Approximate values from a learned model for real and hypothetical materials (not simulated directly).

Calculations on a (100)-oriented surface of As2CdGe3P4Zn2 [Fdd2, No. 43] with ML-DFT (r2SCAN) yield an ionization potential of 5.34 eV. With ML-r2SCAN+rVV10, we obtain for a (0001)-oriented surface of Br6INb3S [P3m1, No. 156] an ionization potential of 5.35 eV. With ML-r2SCAN+rVV10, we obtain for a (1-11)-oriented surface of C5H6F6O2 [P1, No. 1] an ionization potential of 7.51 eV. Calculations on a (110)-oriented surface of nitrogen trifluoride [P-1, No. 2] with ML-r2SCAN+rVV10 yield an ionization potential of 9.13 eV. Calculations on a (001)-oriented surface of CoF6Ra2 [I4/mmm, No. 139] with ML-r2SCAN+U yield an ionization potential of 5.04 eV. With ML-r2SCAN+rVV10, we obtain for a (0001)-oriented surface of Ca2Cl2O [R-3m, No. 166] an ionization potential of 7.96 eV. Calculations on the (010) surface of CsMoTcO7 [Pma2] with ML-r2SCAN+U+rVV10 yield an ionization potential of 7.07 eV. With ML-DFT (r2SCAN), we obtain for a (001)-oriented surface of CdRbTe3Y [P21, No. 4] an ionization potential of 3.44 eV. Calculations on a (10-1)-oriented surface of ordered CdSe0.25S0.75 [C2/c, No. 15] with ML-DFT (r2SCAN) yield an ionization potential of 6.10 eV. With ML-r2SCAN+rVV10, we obtain for the (110) surface of Fe2ReO4Br2 [Cmmm] an ionization potential of 5.73 eV. With ML-r2SCAN+U, we obtain for a (01-12)-oriented surface of Br4I3SV3 [R3, No. 146] an ionization potential of 6.28 eV. Calculations on a (112)-oriented surface of F8MoRbSn2 [P-1, No. 2] with ML-r2SCAN+rVV10 yield an ionization potential of 5.30 eV. With ML-r2SCAN+rVV10, we obtain for a (104)-oriented surface of CoK5O2S [P4/mmm, No. 123] an ionization potential of 1.61 eV. Calculations on a (100)-oriented surface of BaCu4Li2Se12Si4Sr4 [Pmn21, No. 31] with ML-r2SCAN+rVV10 yield an ionization potential of 4.35 eV. With ML-r2SCAN+D4, we obtain for a (110)-oriented surface of O7Rb2Se2 [C2/c, No. 15] an ionization potential of 7.00 eV. With ML-DFT (r2SCAN), we obtain for a (001)-oriented surface of Ag2GeHgTe4 [I-42m, No. 121] an ionization potential of 4.99 eV.